According to ML-r²SCAN with HSE06 band edges, CdS(10-10) covered by ZrC (remark: this method failed a lab check) has an n-type SBH of 0.09 eV.